Machine-learning estimates, not calculations

Task: estimate the ML-predicted r2SCAN+rVV10 result for FeNi3 (100) deposited on TiSe (10-10).
Answer: work of interfacial separation 3.28 J/m^2

Task: estimate the ML-predicted r2SCAN+rVV10 result for CuS2 (100) deposited on Mg2Sn (111) (remark: this method failed a lab check: work of separation).
Answer: work of interfacial separation 1.03 J/m^2

Q: What does ML-predicted r2SCAN+rVV10 give for TbTe (100) deposited on MgI2 (0001) (remark: this method failed a lab check: work of separation)?
A: The work of interfacial separation is 0.31 J/m^2.

Q: What does ML-predicted r2SCAN+rVV10 give for Nb4AlC3 (0001) deposited on TaTe2 (20-1)?
A: The work of interfacial separation is 1.85 J/m^2.